Co (10-10)/monolayer α-In₂Se₃ (octahedral In down)
functional: ML-r2SCAN+rVV10 with HSE06 band edges
remark: this method failed a lab check
n-SBH: -0.16 eV

monolayer PtSe2 on AuIn2(111)
functional: ML-r2SCAN+rVV10 with HSE06 band edges
remark: this method failed a lab check
n-SBH: 0.75 eV